Values estimated by a neural network for possibly hypothetical materials.

Task: estimate the ML-r²SCAN+U and HSE06 result for VP₂O₇ (space group Fdd2).
Answer: maximum shear piezoelectric response d_shear 9 pC/N

Task: estimate the ML-r²SCAN and HSE06 result for Cu₂Lu₂O₅ (space group Pna2₁).
Answer: maximum shear piezoelectric response d_shear 0.8 pC/N

Task: estimate the ML-r²SCAN+U and HSE06 result for Ti₂MnPbO₆ (space group P4₂mc).
Answer: maximum shear piezoelectric response d_shear 42 pC/N

Q: What does ML-r²SCAN+rVV10 and r²SCAN give for Cd5In2Te8 (space group I-4m2)?
A: The maximum shear piezoelectric response d_shear is 5 pC/N.

Task: estimate the ML-r2SCAN result for AlSrF₅ (space group P2₁).
Answer: maximum shear piezoelectric response d_shear 20 pC/N

Task: estimate the ML-r2SCAN result for Cu₃PSe₃Te (space group Cm).
Answer: maximum shear piezoelectric response d_shear 3.3 pC/N

Q: What does ML-r²SCAN+rVV10 and r²SCAN give for MgAg₂SiSe₄ (space group I4̄2m)?
A: The maximum shear piezoelectric response d_shear is 14 pC/N.

Task: estimate the ML-r2SCAN result for HfMnO₄ (space group I4₁md).
Answer: maximum shear piezoelectric response d_shear 1.4 pC/N

Task: estimate the ML-r2SCAN result for Al₄CdSb₄Se (space group R3m).
Answer: maximum shear piezoelectric response d_shear 1.6 pC/N

Task: estimate the ML-r²SCAN and PBEsol+U result for Cu₂La₂Se₃S (space group P2₁).
Answer: maximum shear piezoelectric response d_shear 8 pC/N

Task: estimate the ML-r2SCAN result for Ca2SnGeN4 (space group Pmn21).
Answer: maximum shear piezoelectric response d_shear 31 pC/N

Task: estimate the ML-r²SCAN+U and HSE06 result for Cr₃SnP₅WO₂₂ (space group Pc).
Answer: maximum shear piezoelectric response d_shear 3.1 pC/N